| Compound | Space group | Case | Theory | Remark | Result |
|---|---|---|---|---|---|
| Ag2BiF5 | Pnma | temperature: 300 | ML-r2SCAN meta-GGA | - | isotope-pure κ_ph at T = 300 K, averaged over directions (BTE, r2SCAN) 0.69 W/(m K) |
| Zr-Ni-Ir-Al compound ZrNiIrAl | F-43m, cubic | Ni-site vacancy (V_Ni) | ML-r²SCAN with HSE06 band edges | further charges may be stable | acceptor level (−/0) above E_v 0.12 eV |
| Zr-Ir-Zn compound ZrIrZn | Cmcm, orthorhombic | (1 3 0) surface plane | ML-r2SCAN meta-GGA | - | work function 3.95 eV |
| magnesium mercury carbide (Mg₁₅HgC₈) | F-43m, cubic | Ga replacing C (Ga_C) | ML-r²SCAN with HSE06 band edges | further charges may be stable | acceptor level (−/0) above E_v 0.82 eV |
| amorphous Zr54Sr31Nb15 oxide | - | - | ML-r2SCAN meta-GGA | a learned potential made the glass | ε(0) 18.9 |
| Hf-Ni-Pt-Al compound HfNiPtAl | F-43m, cubic | - | ML-r2SCAN meta-GGA | - | shear modulus 31.0 GPa |
| a-Ga-Si-As-Sb-Se (17 at.% Si, 13 at.% As, 9 at.% Sb and 6 at.% Se, balance Ga) | - | - | ML-r²SCAN+D3 | a learned potential made the glass | form. energy -0.30 eV atom⁻¹ |
| Fe-P-Ta amorphous alloy (17 at.% P and 10 at.% Ta, balance Fe) | - | - | ML-r2SCAN meta-GGA | a learned potential made the glass | energy of formation from the elements -0.10 eV atom⁻¹ |
| barium calcium niobium oxide (BaCaNb₄O₁₂) | P4/mmm, tetragonal | evaluated at temperature T = 300 K | ML-r2SCAN meta-GGA | - | lattice contribution to thermal conductivity in the isotopically pure limit 3.19 W/(m K) |
| bilayer OsNBr | - | - | ML-r²SCAN+rVV10 | this method failed a lab check | separation energy per unit area 0.300 J/m2 |
| Pb4ZrGe3O12 | I4mm | neutral Zr vacancy, Zr-rich | ML-r2SCAN meta-GGA | - | E_form 14.49 eV |
| Al(111)/BaO(110) | - | - | ML-r²SCAN+rVV10 | this method failed a lab check | interface separation energy 1.38 J/m2 |
| Ti-Mo-Re compound TiMoRe₂ | P-43m, cubic | neutral Ti-site vacancy (V_Ti), μ_Ti at the Ti-rich limit | ML-DFT-LDA | - | E_form 4.45 eV |
| Sr4Mo3Cd5Rh8 | P-31m | - | ML-r2SCAN meta-GGA | - | shear modulus 33.5 GPa |
| Hf-Pt-Cu compound HfPt₂Cu | Pmmn, orthorhombic | (1 0 0) surface plane | ML-r2SCAN meta-GGA | - | work function 4.60 eV |
| BiVO4 | I41/amd | - | ML-PBE0 | - | static dielectric constant ε_0 52.7 |
| Gd-Be-Co-Ni compound GdBe₇Co₃Ni₃ | F-43m, cubic | - | ML-r2SCAN meta-GGA | - | compression modulus 150 GPa |
| a-SrGeAlON (32.6 at.% Sr, 10.6 at.% Ge, 2.8 at.% Al, 46.5 at.% O and 7.6 at.% N) | - | - | an ML model of a learned potential | - | ρ 4.25 g/cm³ |
| GaAs₀.₁₂₅P₀.₅₆₂₅Sb₀.₃₁₂₅–In₀.₁₂₅Ga₀.₈₇₅As₀.₄₃₇₅Sb₀.₅₆₂₅ heterointerface, coherently strained to (001)-oriented GaAs | - | - | ML-HSE06 + SOC | this method failed a lab check | E_v(GaAs₀.₁₂₅P₀.₅₆₂₅Sb₀.₃₁₂₅) - E_v(In₀.₁₂₅Ga₀.₈₇₅As₀.₄₃₇₅Sb₀.₅₆₂₅) -0.56 eV |
| Cu₂Mg(PO₄)₂(1 1 -1) | C2, monoclinic | from the bulk band edges | ML-r2SCAN meta-GGA | - | IP 7.22 eV |
| magnesium aluminum boride (MgAl₂B₂₈) | P1, triclinic | Si replacing B (Si_B), under the most favorable growth conditions for the defect | ML-r²SCAN with HSE06 band edges | further charges may be stable | ΔH_f (E_F = E_VBM + E_g/2) 1.70 eV |
| barium platinum silicide (BaPt₂Si₂) | R-3m, rhombohedral | Si_Pt + Pt_Si antisite pair, charge: 0 | ML-r2SCAN meta-GGA | - | close anti-site pair energy 1.80 eV |
| LiScGeO₄ | I-4, tetragonal | - | ML-r2SCAN meta-GGA | - | static dielectric constant ε_0 7.4 |
| monolayer ZrNCl on Sb(01-12) | - | - | ML-r²SCAN+rVV10 with HSE06 band edges | this method failed a lab check | n-type SBH 0.19 eV |